These calculated values have been blurred a little, so none is exact

Within approximate r2SCAN, migration of interstitial Ta in HfO2 in P21/c (monoclinic, charge +5) is found to have a rate-limiting migration barrier (along [1 0 1]) of 1.98 eV.
Chlorine at a carbon site paired with an oxygen interstitial in 4H-SiC in P63mc was studied in approximate HSE06, where its binding energy (positive if they attract) (Cl_C(+1) + O_i(-2) → Cl_C–O_i(-1)) equals 1.76 eV.
A Ta_Mo substitution beside fluorine on the sulfur site in molybdenite (MoS2) in P63/mmc was studied in approximate HSE06, where its neutral-state association energy equals 1.6 eV.
F interstitial carrying total charge -1 in Y2O3 in Ia-3 (bixbyite) was studied in approximate r2SCAN, where its migration barrier (in all three dimensions) equals 1.55 eV.
One Sn atom in place of a host Ge atom in the first coordination shell of the Sn_Ge substitutional defect in diamond-cubic Ge in Fd-3m was studied in approximate HSE06, where its binding energy, neutral complex from neutral partners equals -0.5 eV.
Interstitial Ti atoms [+4] in wurtzite BeO was studied in approximate HSE06 (remark: In r2SCAN another form that isn't compact lies up to 0.1 eV below the one that the barrier counts from), where its migration barrier (within the (0 0 1) plane) equals 2.01 eV.
The Al_C-C_i complex in diamond was studied in approximate HSE06 (remark: Al_C–C_i(+3) has rearranged away from the named sites; Al_C–C_i(+3) may not be converged; Al_C–C_i(+2) has rearranged away from the named sites), where its energy of the +3/+2 transition below the conduction band bottom equals 5.02 eV.
Within approximate r2SCAN, Ga in interstitial configuration in charge state +1 in ZrO2 in P21/c (monoclinic) is found to have a migration energy (along [1 0 1]) of 2.97 eV.
The +2 state of Ca(i) in InGaZnO4 in P2/m (ordered crystalline) was studied in approximate r2SCAN, where its long-range migration barrier (along [0 1 0]) equals 1.39 eV.
Si occupying one B site and the Si_As substitutional defect on neighbouring sites in cubic BAs in F-43m was studied in approximate HSE06, where its binding energy (positive if they attract) (Fermi level at the conduction band's bottom) equals 0.47 eV.
Within approximate HSE06, Y occupying one Ti site paired with a single Al atom replacing Ti at nearest-neighbour distance in anatase TiO2 (remark: the host may rearrange around Al_Ti–Y_Ti(+1); a lower state of Al_Ti–Y_Ti(+1) may be missing) is found to have a transition level above valence band (+1/0) of 1.07 eV.
Zn on Si's site next to interstitial Co in c-Si was studied in approximate HSE06, where its defect-pair binding energy for Zn_Si(-1) + Co_i(+1) → Zn_Si–Co_i(0) equals 1.21 eV.